These calculated values have been blurred a little, so none is exact

compound; space group; case; method; remark; result
diamond cubic Si; Fd-3m; nearest-neighbor pair of a F atom at an interstitial site and a S atom occupying a Si site; approximate HSE06; -; equilibrium binding energy at the conduction band's bottom 1.27 eV
monoclinic HfO2; -; Ba on the Hf sublattice adjacent to In substituting for Hf; approximate HSE06; "the host may rearrange around Ba_Hf–In_Hf(-1); the host may rearrange around Ba_Hf(0)"; binding energy associated with Ba_Hf(0) + In_Hf(-1) → Ba_Hf–In_Hf(-1) 1.12 eV
α-quartz SiO2; -; nearest-neighbor pair of hafnium on the silicon site and gallium substituting for silicon; approximate HSE06; Ga_Si–Hf_Si(0) has rearranged away from the named sites; reaction energy gain for Ga_Si(0) + Hf_Si(0) → Ga_Si–Hf_Si(0) 0.37 eV
monoclinic ZrO2; P21/c; F on O's site next to La on Zr's site; approximate HSE06; -; location of ε(+1/0) above the valence band edge 0.37 eV
HfZrO4; Pc; W on Hf's site next to interstitial O, an ordered alloy; approximate HSE06; "W_Hf–O_i(-5) may not be converged; some electrons of W_Hf–O_i(-5) may be the host's own"; -2/-5 level, VBM-referenced 4.64 eV
α-Al2O3; -; one C atom in place of a host O atom paired with Si on the Al sublattice at nearest-neighbour distance; approximate HSE06; "the host may rearrange around C_O–Si_Al(+7); C_O–Si_Al(+7) may not be converged; C_O(+6) may not be converged"; binding energy (positive if they attract) (Fermi level at the valence band's top) -1.63 eV
wurtzite GaN; P63mc; interstitial Ga atom directly beside B substituting for Ga; approximate HSE06; -; +1/0 level, VBM-referenced 3.44 eV
4H-SiC; -; As atom occupying a Si site paired with B replacing a C atom; approximate HSE06; -; binding energy (positive if they attract) (As_Si(+1) + B_C(0) → As_Si–B_C(+1)) 0.75 eV